Rough figures, taken from calculations and perturbed at random.

The approximate r²SCAN (VASP, relaxed) data give the segregation energy E_seg from the bulk for substitutional As on Si site 3 of plane 2, with 4 Si nearest neighbors, in sample 4 of an amorphous Ni0.50Si0.50 contact to Si as about -0.73 eV.
Estimated segregation energy E_seg from the bulk for the As_Si defect at film site 2 of Si/a-Ti0.50Si0.50 interface sample 8 (coordination environment: 2 Ti, 4 Si) (approximate HSE06 with spin–orbit coupling): about -0.81 eV.
For the Se_Ge defect at film site 12 of the a-Ti0.50(Si,Ge)0.50/Si0.5Ge0.5 contact (coordinated by 4 Ti and 2 Ge, wide sample 7), the segregation energy E_seg from the bulk at the approximate r²SCAN (Ansatz, on VASP's structure, force limit: 0.01) level of theory is about -2.1 eV.
Evaluating the segregation energy E_seg from the bulk for interstitial C in an amorphous Ti0.50(Si,Ge)0.50 contact film on Si0.5Ge0.5 (site 3, 1 Ti and 4 Ge neighbors, sample 16) with approximate HSE06 with spin–orbit coupling gives 0.46 eV.
Going by approximate HSE06 with spin–orbit coupling, the segregation energy E_seg from the bulk for a-Ti0.62(Si,Ge)0.38/Si0.5Ge0.5 contact sample 3 with Sn incorporated on Ge site 3 (layer 1, neighbouring atoms: 3 Ti, 1 Ge, 2 Si) should be about -0.08 eV.
We report the approximate r²SCAN (VASP, relaxed) segregation energy E_seg from the bulk for the P-doped a-Ti0.50(Si,Ge)0.50 contact on Si0.5Ge0.5 (sample 11, dopant on Si site 1 in the film, next to 2 Ge + 2 Si) as -0.64 eV.
The approximate HSE06 (Ansatz, unrelaxed, k points: 2, spin orbit: False) result for the segregation energy E_seg from the bulk of Sn for Si in plane 4 (site 1, with 4 Si as neighbours) at a contact of amorphous Ti0.50Si0.50 on Si, sample 14 is 0.00 eV.
Note on substitutional B on Si site 1 of plane 4, with 4 Si nearest neighbors, in sample 6 of an amorphous Ti0.50Si0.50 contact to Si: segregation energy E_seg from the bulk with approximate HSE06 with spin–orbit coupling is about -0.7 eV.
In approximate HSE06 with spin–orbit coupling, the segregation energy E_seg from the bulk associated with C_Si at the a-Hf0.50Si0.50/Si contact (sample 3, plane 1, site 2, neighbours: 3 Hf, 3 Si) is -0.61 eV.
The entry for wide sample 3 of the Si/amorphous Ti0.50Si0.50 junction with Si replaced by Se at site 6 of the film (coordination shell of 7 Ti and 2 Si) records the approximate r²SCAN (VASP, relaxed) segregation energy E_seg from the bulk as about -1.3 eV.
For the Ga-doped a-Ti0.50Si0.50/Si contact (wide-cell sample 3, dopant on Si site 3 in plane 5, with 4 Si neighbors), we find the approximate HSE06 with spin–orbit coupling segregation energy E_seg from the bulk to be -1.00 eV.
Next is Sb for Si in the film (site 10, with 4 Ti and 3 Si as neighbours) at a contact of amorphous Ti0.50Si0.50 on Si, wide sample 10, where approximate r²SCAN (VASP, relaxed) puts the segregation energy E_seg from the bulk at about -1.17 eV.
For the In_Ge defect at film site 7 of Ge/a-Ti0.50Ge0.50 interface sample 1 (coordination environment: 7 Ti, 1 Ge), the segregation energy E_seg from the bulk expected from approximate r²SCAN (VASP, relaxed) is about 0.29 eV.
Approximate HSE06 with spin–orbit coupling segregation energy E_seg from the bulk for Sb for Si in plane 2 (site 3, with 2 Ti and 3 Si as neighbours) at a contact of amorphous Ti0.50Si0.50 on Si, sample 23: -0.50 eV.
The approximate r²SCAN (Ansatz, on VASP's structure) result for the segregation energy E_seg from the bulk of B_Si at the a-Ti0.50Si0.50/Si contact (sample 11, plane 2, site 1, neighbours: 1 Ti, 4 Si) is -0.33 eV.
